Estimated by a model fitted to DFT

Crystal  Space group  System  Functional  Remark  Result
TiSi2  Fddd  Bi on the Ti site paired with a Ti vacancy, C54  ML-estimated r2SCAN  -  activation energy for migration 4.35 eV
Si  -  substitutional Te dopant next to interstitial vanadium  surrogate HSE  -  E_bind (energy released on pairing) for EF at the VBM -0.83 eV
3C-SiC  F-43m  S_Si-Be_i pair  surrogate HSE06  -  energy lowering upon pairing, S_Si(0) + Be_i(+2) → S_Si–Be_i(+2) 1.32 eV
α-quartz SiO2  -  complex of the O vacancy and an extra, interstitial K atom  surrogate HSE06  shallow levels aren't counted  ε(+3/+1) − E_V 1.79 eV
Al2O3  -  mobile interstitial Br in the +3 charge state, corundum  ML-predicted r2SCAN  -  rate-limiting migration barrier 2.75 eV
rock-salt MgO  -  La_Mg-Ni_i pair  ML-HSE06  -  binding energy at E_F = the valence band's top -1.38 eV
monoclinic HfO2  -  N_i-Na_i pair  ML-HSE06  -  complex binding energy for total charge +2 0.02 eV
wurtzite GaN  P63mc  complex of Ag replacing a Ga atom and C at a Ga site  estimated HSE06  -  binding energy (positive if they attract) (between neutral defects) 3.73 eV
β-Ga2O3  C2/m  nearest-neighbour pair of substitutional Sb on the Ga site and a vacant Ga site  ML-estimated HSE06  -  energy gain upon Sb_Ga(+2) + v_Ga(-1) → Sb_Ga–v_Ga(+1) 1.44 eV
alpha-Ge  -  Sb replacing a Ge atom beside C at a Ge site  ML-predicted HSE06  -  pair binding energy (C_Ge(0) + Sb_Ge(+1) + e⁻ → C_Ge–Sb_Ge(0)) 0.06 eV
cassiterite (SnO2)  -  W substituting for Sn and N substituting for O on neighbouring sites  surrogate HSE06  -  stabilization energy of the pair in N_O(+4) + W_Sn(+2) → N_O–W_Sn(+6) -2.12 eV
wurtzite AlN  -  Na_Al-Sb_Al pair  ML-HSE06  -  binding energy (positive if they attract) (Na_Al(-2) + Sb_Al(+2) → Na_Al–Sb_Al(0)) 2.11 eV
fluorite CaF2  -  Ag-on-Ca substitution adjacent to a single H interstitial  ML-estimated HSE06  shallow levels aren't counted  transition level above valence band (+2/+1) 0.64 eV
monoclinic ZrO2  -  nearest-neighbour pair of interstitial Mn and the Be-on-Zr substitution  estimated HSE06  shallow levels aren't counted  transition level below conduction band (-1/-2) 0.93 eV
diamond  -  carbon interstitial paired with an O_i interstitial  ML-estimated HSE06  -  binding energy (attraction positive) for C_i(-1) + O_i(0) → C_i–O_i(-1) 3.78 eV
HfZrO4  Pc  Y on Hf's site next to a vacancy of Hf, an ordered alloy  ML-predicted HSE06  shallow levels aren't counted  transition level above valence band (-1/-2) 1.86 eV
CdTe  -  vacancy-assisted S on Te sites (with V_Te) carrying total charge -2, zinc-blende  estimated r2SCAN  -  energy barrier for diffusion (excluding formation) 1.82 eV
bixbyite In2O3  -  N on O's site next to S on O's site  surrogate HSE06  shallow levels aren't counted  distance of the +5/+3 level below the conduction band 2.14 eV